Machine-learning estimates, not calculations

ML-r2SCAN+rVV10 predicts that the Pm-3m ScPt3(110)/F-43m CdS(100) interface (remark: this method failed a lab check: work of separation) has a work of separation of 2.37 J/m².

ML-r2SCAN+rVV10 gives the P4/mmm TiAl(101)/P213 CoSi(110) interface a work of separation of 3.25 J/m².

ML-r2SCAN+rVV10 gives TiAl(101)/NbSi2(11−21) (remark: this method has passed no lab check, and failed one on pairs that react) a work of separation of 3.58 J/m².

ML-r2SCAN+rVV10 predicts that the Fm-3m Pt(111)/P4/mmm K2PtCl4(001) interface (remark: this method failed a lab check: work of separation) has a work of separation of 0.32 J/m².

ML-r2SCAN+rVV10 gives the Pnma PdSi(101)/I222 Ag2BaSnS4(100) interface (remark: this method failed a lab check: work of separation) a work of separation of 1.16 J/m².

ML-r2SCAN+rVV10 gives the Pm-3m LaZn(110)/Pm-3m TbMg(110) interface a work of separation of 2.03 J/m².

ML-r2SCAN+rVV10 predicts that the Fm-3m TiN(100)/P4/nmm LaCuOSe(100) interface (remark: this method failed a lab check: work of separation) has a work of separation of 1.07 J/m².

ML-r2SCAN+rVV10 gives the P63/mmc YCuO2(11-22)/I-4 ZnGa2Te4(100) interface a work of separation of 1 J/m².

ML-r2SCAN+rVV10 gives the Cmcm CaAg(111)/R-3m Tl2O(0001) interface (remark: this method failed a lab check: work of separation) a work of separation of 0.79 J/m².

ML-r2SCAN+rVV10 predicts that the P6/mmm YSi2(10-11)/R-3m B6As(01-12) interface (remark: this method failed a lab check: work of separation) has a work of separation of 2.01 J/m².

ML-r2SCAN+rVV10 predicts that the P43212 Y2Ge2O7(001)/Fm-3m BaSe(100) interface has a work of separation of 0.83 J/m².

ML-r2SCAN+rVV10 predicts that the Pnma PtGe(001)/F-43m NbFeSb(100) interface (remark: this method failed a lab check: work of separation) has a work of separation of 2.61 J/m².

ML-r2SCAN+rVV10 gives the Fm-3m ZrN(100)/P42/nmc ZrO2(001) interface (remark: this method failed a lab check: work of separation) a work of separation of 1.97 J/m².

ML-r2SCAN+rVV10 gives the P63/mmc Ta3AlC2(0001)/Fm-3m Li2S(110) interface (remark: this method failed a lab check: work of separation) a work of separation of 1.46 J/m².

ML-r2SCAN+rVV10 predicts that the Pm-3m PrCd(111)/Pm-3m ErMg(111) interface has a work of separation of 2.48 J/m².

ML-r2SCAN+rVV10 gives Im-3m V(100) on P-4m2 InGaAs2(001) [zincblende (100)] (remark: this method failed a lab check: work of separation) a work of separation of 3.21 J/m².

ML-r2SCAN+rVV10 gives the R-3m PtTe(0001)/I4/mmm Ba2HfS4(001) interface (remark: this method failed a lab check: work of separation) a work of separation of 0.44 J/m².

ML-r2SCAN+rVV10 gives the P-6m2 LiPd(0001)/Pm-3m ScF3(100) interface (remark: this method failed a lab check: work of separation) a work of separation of 1.13 J/m².

ML-r2SCAN+rVV10 gives the Cmcm HfSi2(010)/P63/mmc LiO(11-20) interface (remark: this method failed a lab check: work of separation) a work of separation of 5.54 J/m².

ML-r2SCAN+rVV10 gives Pm-3m VIr3(110) on Cc Ga2Se3(010) (remark: this method failed a lab check: work of separation) a work of separation of 2.5 J/m².

ML-r2SCAN+rVV10 predicts that the I4/mmm VNi3(101)/Fm-3m Ni(111) interface has a work of separation of 4.99 J/m².

ML-r2SCAN+rVV10 gives the P6422 TaSi2(0001)/Pnma Pd3B(010) interface a work of separation of 3.74 J/m².

ML-r2SCAN+rVV10 gives Sr(001)/CoO-ended PtCoO2(01−11) (remark: this method has passed no lab check, and failed one on pairs that react) a work of separation of 2.49 J/m².

ML-r2SCAN+rVV10 gives the Fm-3m Au(100)/I4/mcm BaTe2(100) interface (remark: this method failed a lab check: work of separation) a work of separation of 1.24 J/m².

ML-r2SCAN+rVV10 gives the P42/nmc ZrO2(101)/P-3m1 SnS2(0001) interface a work of separation of 0.47 J/m².

ML-r2SCAN+rVV10 gives the I4/mcm Mo5Ge3(110)/I-42d CuAlTe2(110) interface (remark: this method failed a lab check: work of separation) a work of separation of 1.7 J/m².

ML-r2SCAN+rVV10 predicts that the Pm-3m LaCd(111)/I4/mmm Na2HgO2(110) interface (remark: this method failed a lab check: work of separation) has a work of separation of 2.29 J/m².

ML-r2SCAN+rVV10 gives Y(0001)/AlF3(01−12) (remark: this method failed a lab check: a work of adhesion's change between two substrates) a work of separation of 1.21 J/m².

ML-r2SCAN+rVV10 gives NiAl(110)/Sn-ended CaSnO3(010) (remark: this method failed a lab check: a work of adhesion's change between two substrates) a work of separation of 2.23 J/m².

ML-r2SCAN+rVV10 gives C2/m Ni3Sn4(20-1) on Fm-3m HfN(100) a work of separation of 2.03 J/m².

ML-r2SCAN+rVV10 gives the Fm-3m ThO2(111)/R-3c Al2O3(0001) interface a work of separation of 1.56 J/m².

ML-r2SCAN+rVV10 gives the Pm-3m ScPd3(111)/P-3m1 CaMg2Sb2(0001) interface (remark: this method failed a lab check: work of separation) a work of separation of 1.76 J/m².